Surrogate-model predictions

estimated r2SCAN+rVV10 gives HgIn (10-14) [R-3m] grown on Cs2PtCl6 (111) [Fm-3m] (remark: this method failed a lab check: work of separation) a separation work of 0.4 J m-2.

estimated r2SCAN+rVV10 predicts that Nb4AlC3 (0001) [P63/mmc] grown on Si3N4 (10-10) [P31c] (remark: this method failed a lab check: work of separation) has a separation work of 3.2 J m-2.

estimated r2SCAN+rVV10 gives FeNi3 (100) [Pm-3m] grown on MgGeP2 (001) [I-42d] (remark: this method failed a lab check: work of separation) a separation work of 3.3 J m-2.

estimated r2SCAN+rVV10 gives PrOCl (001) [P4/nmm] grown on As2Te3 (100) [C2/m] a separation work of 0.2 J m-2.

estimated r2SCAN+rVV10 predicts that SrRuO3 (010) [Pnma] grown on Pt2Si (100) [I4/mmm] has a separation work of 2 J m-2.

estimated r2SCAN+rVV10 predicts that TaIr3 (100) [Pm-3m] grown on TiGa3 (112) [I4/mmm] has a separation work of 4.6 J m-2.

estimated r2SCAN+rVV10 gives CoAl (110) [Pm-3m] grown on Zn3P2 (100) [P42/nmc] (remark: this method failed a lab check: work of separation) a separation work of 2.4 J m-2.

estimated r2SCAN+rVV10 gives Pt3Te4 (0001) [R-3m] grown on HfMo2 (111) [Fd-3m] a separation work of 2.5 J m-2.

estimated r2SCAN+rVV10 gives TaC (001) (rock salt type) covered by Al (001) (remark: this method has passed no lab check, and failed one on pairs that react) an ideal work of separation (W_sep) of 1.7 J m-2.

estimated r2SCAN+rVV10 gives CaGeN2 (100) [I-42d] grown on BaI2 (101) [Pnma] a separation work of 1 J m-2.

estimated r2SCAN+rVV10 predicts that Im-3m Mo(110) on Pm-3n V3Sb(100) has a separation work of 4.3 J m-2.

estimated r2SCAN+rVV10 gives MgCu2 (100) [Fd-3m] grown on Ca4Bi2O (001) [I4/mmm] (remark: this method failed a lab check: work of separation) a separation work of 1.6 J m-2.

estimated r2SCAN+rVV10 gives BaCO3 (100) [Pnma] grown on GaF3 (11-20) [R-3c] a separation work of 1 J m-2.

estimated r2SCAN+rVV10 predicts that CoSn2 (101) [I4/mcm] grown on La (0001) [P63/mmc] has a separation work of 2.5 J m-2.

estimated r2SCAN+rVV10 predicts that Cu2CdSiS4 (110) [Pmn21] grown on Mg2SiO4 (100) [Pnma] has a separation work of 0.8 J m-2.

estimated r2SCAN+rVV10 gives TiN (100) [Fm-3m] grown on ZrMo2 (110) [Fd-3m] a separation work of 3.1 J m-2.

estimated r2SCAN+rVV10 gives Pm-3m Ni3Si(110) on F-43m TaRuSb(110) (remark: this method failed a lab check: work of separation) a separation work of 4.2 J m-2.

estimated r2SCAN+rVV10 gives LaInO3 (100) [Pnma] grown on CaZrO3 (100) [Pnma] a separation work of 2.9 J m-2.

estimated r2SCAN+rVV10 gives Pd4Se (110) [P-421c] grown on Dy (10-10) [P63/mmc] a separation work of 4.2 J m-2.

estimated r2SCAN+rVV10 predicts that Pm-3m LaPb3(100) on Fm-3m Ca(111) has a separation work of 1.6 J m-2.

estimated r2SCAN+rVV10 predicts that KMnF3 (111) [Pm-3m] grown on MgSiAs2 (100) [I-42d] has a separation work of 1.5 J m-2.

estimated r2SCAN+rVV10 predicts that VB2 (10-11) [P6/mmm] grown on MoO3 (100) [Pnma] (remark: this method failed a lab check: work of separation) has a separation work of 1.1 J m-2.

estimated r2SCAN+rVV10 predicts that RhTe (10-11) [P63/mmc] grown on CaTi2O4 (001) [Cmcm] has a separation work of 1.5 J m-2.

estimated r2SCAN+rVV10 gives Ir(111) on HfSi2(101) (C49 structure) (remark: this method has passed no lab check, and failed one on pairs that react) an ideal work of separation (W_sep) of 4.2 J m-2.